Machine-learning estimates, not calculations

- cubic Ir (111)/rhombohedral ZnGeO3 (0001): ML-estimated r²SCAN+rVV10 (remark: this method failed a lab check: work of separation) work of separation 1.15 J/m²